crystal, theory, areal energy density of the interface [J/m2]
TaB₂ contact on GaN(0001̄), ML-r2SCAN, 0.1